Surrogate-model predictions

surrogate r2SCAN+rVV10 run on HoHg(111) [Pm-3m]/Sb2Te(0001) [P-3m1] interface finished: work of separation = 2.35 J/m²
surrogate r2SCAN+rVV10 run on La(100) [Fm-3m]/ScTaO4(110) [P2/c] interface (remark: this method failed a lab check: work of separation) finished: work of separation = 1.72 J/m²
surrogate r2SCAN+rVV10 run on Ibam Ti6Ge5(010) on P6/mmm ThNi2(10-10) finished: work of separation = 4.1 J/m²
surrogate r2SCAN+rVV10 run on K(110) coating on NaTaO3(010) (remark: this method failed a lab check: a work of adhesion's change between two substrates) finished: work of separation = 0.7 J/m²